Predictions of a model fitted to DFT for materials that may not exist.

Task: estimate the ML-r2SCAN with HSE06 band edges result for V_H in H64 Sn15 Ti1 [#1] (remark: further charges may be stable).
Answer: (+1/0) CTL above the VBM 2.25 eV

Task: estimate the ML-r2SCAN with HSE06 band edges result for In_Si in silicon carbide [#216] (remark: further charges may be stable).
Answer: (+1/0) CTL above the VBM 0.23 eV

Q: What does ML-r2SCAN+rVV10 with HSE06 band edges give for Te_Hg in Hg1 Mn3 Te4 [#115] (remark: further charges may be stable)?
A: The (+1/0) CTL above the VBM is 0.39 eV.

Task: estimate the ML-r2SCAN with HSE06 band edges result for Cr_Zn in Mo2 O9 Zn3 [#11] (remark: further charges may be stable).
Answer: (+1/0) CTL above the VBM 3.51 eV